Estimates, from a fitted model

# ML-estimated second-order elastic constant C11 [GPa]; ML-estimated Debye temperature [K]; ML-estimated volume per atom [Å³]
Zn5In2Se8 is 69 233 25
Mn0.37V0.63 is 279 487 12.9
KCsF2 is 57 230 23
Ti0.92Mo0.08C0.97 is 521 899 10.5
I4/mmm CeCu2.2Al9.8 is 160 432 17.2
Ba0.0495Cu0.9405O (#225) is 252 370 10.9
Cu0.69Re0.31 is 318 361 12.8
CuTe4 is 54 182 28